Surrogate-model predictions

| compound | theory | remark | result |
|---|---|---|---|
| hexagonal tantalum disilicide (10-10)/tetragonal palladium sulfide (101) | ML-r2SCAN+rVV10 | this method failed a lab check: work of separation | work per unit area to separate the interface into two free surfaces 2.83 J/m2 |
| cubic zinc sulfide (110)/β-Ba$_2$TiO$_4$ (10-1) | ML-r2SCAN+rVV10 | - | work per unit area to separate the interface into two free surfaces 0.95 J/m2 |
| Fd-3m TiW(111) [bcc (111)] on Fd-3m ZrMo2(100) | ML-r2SCAN+rVV10 | - | work per unit area to separate the interface into two free surfaces 5.07 J/m2 |
| C15 YNi$_2$ (110)/cubic gallium arsenide (110) | ML-r2SCAN+rVV10 | this method failed a lab check: work of separation | work per unit area to separate the interface into two free surfaces 2.31 J/m2 |
| barium (110) bonded to rock salt-structured vanadium nitride (001) | ML-r2SCAN+rVV10 | this method has passed no lab check, and failed one on pairs that react | reversible work per unit area to separate the interface into two free surfaces 1.33 J/m2 |
| antimony (0001) bonded to rutile-structured ruthenium dioxide (100) | ML-r2SCAN+rVV10 | this method has passed no lab check, and failed one on pairs that react | reversible work per unit area to separate the interface into two free surfaces 0.7 J/m2 |
| rhombohedral Pt$_3$Te$_4$ (0001)/orthorhombic Ru$_5$Si$_3$ (010) | ML-r2SCAN+rVV10 | - | work per unit area to separate the interface into two free surfaces 1.54 J/m2 |
| monoclinic molybdenum dioxide (100)/orthorhombic LaRh (001) | ML-r2SCAN+rVV10 | - | work per unit area to separate the interface into two free surfaces 1.81 J/m2 |